| formula | space group | functional | remark | result |
|---|---|---|---|---|
| Zr4Mg2O | Fd-3m | ML-r²SCAN | - | predicted VBM–CBM gap 0.00 eV |
| WS2 monolayer with an a-Ta0.7Dy0.3O2.2 overlayer | - | ML-r2SCAN with hybrid band edges | a learned potential made the glass; this method failed a lab check; 4f levels left out | conduction-band edge of Ta0.7Dy0.3O2.2 above that of WS2 1.23 eV |
| C24H30N6O6S2 | P-1 | ML-optB86b-vdW | - | predicted VBM–CBM gap 2.46 eV |
| molybdenum trichloride oxide | P42/mnm | ML-r2SCAN+U+rVV10 | - | predicted VBM–CBM gap 1.75 eV |
| amorphous gallium zinc oxide (Zn/(Ga+Zn) = 0.06) | - | ML-r2SCAN+rVV10 | a learned potential made the glass | mass density 5.25 g/cm^3 |
| Fr2Cs3CoH8 | Imma | ML-r²SCAN | - | electron effective mass 0.77 m_0 |
| H1 K1 O3 S1 | P-1 | ML-r²SCAN | without LO-TO splitting | highest phonon wavenumber at q = 0 (without LO–TO splitting) 3128 cm^-1 |
| Co4Zn3Si | I4/mmm | ML-r²SCAN | - | bulk modulus B0 175 GPa |